Q: What does ML-r2SCAN+rVV10 give for the Ti2CCl2/monolayer BiOBr contact?
A: The unrelaxed work of separation W_sep is 0.2 J m⁻².

Q: What does ML-r2SCAN+rVV10 give for the As(0001)/monolayer MoSSe (Se side down) contact?
A: The unrelaxed work of separation W_sep is 0.3 J m⁻².

Q: What does ML-r2SCAN+rVV10 give for the TiN(100)/monolayer TiS3 contact?
A: The unrelaxed work of separation W_sep is 1.1 J m⁻².

Q: What does ML-r2SCAN+rVV10 give for the Mo(111)/monolayer PtTe2 contact?
A: The unrelaxed work of separation W_sep is 2.6 J m⁻².